Source of all values: a machine-learned model estimating the named method's output, not calculations or measurements. Some random noise has been added.

The short answer is that the ML-estimated r2SCAN meta-GGA solute segregation energy (energy with the dopant at its preferred interface site less that with it in the semiconductor) for the Na interstitial at the interface between amorphous Sc0.8Y0.2O1.5 and Si(001) (remark: an idealized interface; a learned potential made the glass) is about -3.25 eV.
Estimated E_b (neutral pair from neutral constituents, > 0 is attractive) for Nb at an interstitial site next to substitutional Zr on the N site (Nbᵢ–Zr_{N}) in sinoite (disilicon dinitride oxide) (ML-estimated HSE06 hybrid DFT): 4.2 eV.
With exchange and correlation described by ML-estimated r2SCAN meta-GGA, the bulk-to-interface segregation energy for substitutional C on the Si site at the interface of Si(111) with an overlayer of PtGe (remark: an idealized interface) is -0.9 eV.
If ML-estimated HSE06 hybrid DFT is used for interstitial Cr paired with interstitial Hf in α-germanium, the resulting complex binding energy (positive means attraction) for neutral pair from neutral constituents is about 1.1 eV.
Q: What is the ML-estimated r2SCAN meta-GGA segregation energy (minimum dopant energy over interface sites minus its energy within the semiconductor) for substitutional B on the Si site at the Si(110) face beneath a layer of Pb (remark: an idealized interface)? A: -0.2 eV.
Using ML-estimated HSE06 hybrid DFT, we find that the incremental interstitial binding energy for Ge containing the S interstitial attached to the vacancy-dopant cluster Sn4V (remark: all defects neutral) is 2.78 eV.
If ML-estimated r2SCAN meta-GGA is used for the B interstitial at the junction of Er5Si3 and SiGe(001) (remark: an idealized interface), the resulting segregation energy (best interface site versus semiconductor bulk, negative values favour pile-up) is -2.7 eV.
ML-estimated r2SCAN meta-GGA puts the relaxed work of adhesion for LaInO3(010) covered first with 9.8e14 atoms/cm² of Si and then with Ag(111) (remark: not checked against measurements) at 0.8 J/m^2.
The binding energy (positive if they attract) (between neutral defects) obtained with ML-estimated HSE06 hybrid DFT for a Na substitutional on Ti adjacent to an Y substitutional on Ti (Na_Ti–Y_Ti) in rutile (TiO2) is about -1.1 eV.
Property: relaxed separation energy per unit area; system: an overlayer of Au(001) on Pd2Si(0001) with 3.7 atoms/nm² of Cr at the buried interface (remark: not checked against measurements); ML-estimated r2SCAN meta-GGA value: 2.23 J/m^2.
The value we adopt for the ML-estimated HSE06 hybrid DFT binding energy E$_b$ for neutral pair from neutral constituents (> 0 is attractive) of Al on Cu's site next to Cd on Cu's site in Cu2O (Pn-3m) is 1.54 eV.
